compound, theory, remark, electron barrier [eV]
"FeCo (110) contact to AgLaOS (001), coincidence cell 2", ML-r2SCAN+rVV10 with HSE06 band edges, this method failed a lab check, 1.40
CuAl (11-2) contact to ZnGa2O4 (100), ML-r2SCAN+rVV10 with HSE06 band edges, this method failed a lab check, 0.50
Cu (100) contact to BaMg2P2 (10-11), ML-r2SCAN+rVV10 with HSE06 band edges, this method failed a lab check, 0.23
MgPd (110) contact to CaNb2O6 (010), ML-r2SCAN+rVV10 with HSE06 band edges, this method failed a lab check, 0.83